Machine-learning estimates, not calculations

tetragonal Pd4S (100) on tetragonal MnPd (101) by estimated r²SCAN+rVV10 → work of separation 3.34 J/m²
monoclinic Ta2Te3 (20-1) on rhombohedral PdCoO2 (01-12) by estimated r²SCAN+rVV10 → work of separation 0.65 J/m²
tetragonal Ta2B (101) on B2 VTc (100) by estimated r²SCAN+rVV10 → work of separation 6.02 J/m²
I4/mmm In(001) on P4/mmm SrNb4O6(001) by estimated r²SCAN+rVV10 → work of separation 0.88 J/m²
orthorhombic BaAg2 (112) on tetragonal CdZnTe2 (112) [zincblende (110)] by estimated r²SCAN+rVV10 (remark: this method failed a lab check: work of separation) → work of separation 0.96 J/m²
cubic ScB12 (100) on cubic Sc4C3 (100) by estimated r²SCAN+rVV10 (remark: this method failed a lab check: work of separation) → work of separation 3.63 J/m²
trigonal Zr5Te6 (10-11) on cubic SnF3 (100) by estimated r²SCAN+rVV10 (remark: this method failed a lab check: work of separation) → work of separation 0.51 J/m²
NiAl (110)/C-terminated W2C (110) (ζ-Fe2N structure) stack by estimated r²SCAN+rVV10 (remark: this method has passed no lab check, and failed one on pairs that react) → work of separation 2.6 J/m²